Output of a DFT surrogate for possibly hypothetical materials (not calculations).

At the ML-r2SCAN+D3 level, amorphous Se-As-Si (14 at.% As and 3 at.% Si, balance Se) (remark: a learned potential made the glass) shows an energy of formation of 0.01 eV atom⁻¹. At the ML-r2SCAN level, Cr4 Mn1 Pd1 [F4̄3m, No. 216] shows a bare plasma frequency ω_pl of 3.07 eV. At the ML-r2SCAN level, MgSnTa2O8 [C2/m] shows an estimated band gap of 3.53 eV. According to ML-PBEsol, a Cu4 Hf1 Zr3(010) slab [Cm, No. 8] has a surface energy of 1.89 J m-2. At the ML-DD-RSH-CAM level, Sb replacing Te in Ag2 Cd1 Se3 Si1 Te1 [Cm, No. 8] (remark: further charges may be stable) shows a transition level ε(-/0) measured from the VBM of 0.90 eV. At the ML model of a learned potential level, amorphous magnesium yttrium silicon oxide (Mg₀.₄₃Y₀.₃Si₀.₂₇O₁.₄₂) shows a volumetric mass density of 3.70 g/cm³. At the ML-r2SCAN level, Al2 Ge1 Pd2 Y1 [P4/mmm, No. 123] shows a room-temperature resistivity of 19.4 μΩ-cm. At the ML-HSE06 + SOC level, the junction between In₀.₇₅Ga₀.₂₅As₀.₅₆₂₅Sb₀.₄₃₇₅ and Hg₀.₅Zn₀.₂₅Mg₀.₂₅Te on a (001) CdTe substrate (remark: this method failed a lab check) shows a valence band lineup (In₀.₇₅Ga₀.₂₅As₀.₅₆₂₅Sb₀.₄₃₇₅ measured from Hg₀.₅Zn₀.₂₅Mg₀.₂₅Te) of 0.41 eV. At the ML-r2SCAN+rVV10 level, Cd1 La1 P1 Se1 [P3̄m1, No. 164] shows an estimated band gap of 1.53 eV. At the ML model of a learned potential level, amorphous As-Ge-Se (19 at.% Ge and 11 at.% Se, balance As) shows a volumetric mass density of 4.64 g/cm³. According to ML-HSE06, an As3 Cs2 Na1 O9(100) slab [P2₁/c, No. 14] (from the bulk band edges) has a VBM depth below vacuum of 7.20 eV. According to ML-HSE06, La3Nb8O24 [C2/m] has an estimated band gap of 0.00 eV. According to ML-r2SCAN with HSE06 band edges, Rh3Se8 on 6H-SiC(000-1) (remark: this method failed a lab check) has an n-type SBH of 1.54 eV. At the ML-r2SCAN+rVV10 level, Ag2 S2 Se1 Si1 [Cmc2₁, No. 36] shows an ε(0) of 9.5. According to ML-r2SCAN+rVV10, Fm-3m BaF2(110) on Fd-3m Si(111), fit 4 (remark: this method failed a lab check) has an interface separation energy of 0.80 J m-2. At the ML-r2SCAN level, ErAu on Si(001) shows an interfacial energy of 0.42 J m-2.